Machine-learning estimates, not calculations

Q: What does ML-estimated HSE06 hybrid DFT give for B on Si's site next to Sc on Ge's site in zinc-blende SiGe [F-43m] (an ordered alloy)?
A: The binding energy Eb (neutral pair from neutral constituents, energy released on pairing) is 0.28 eV.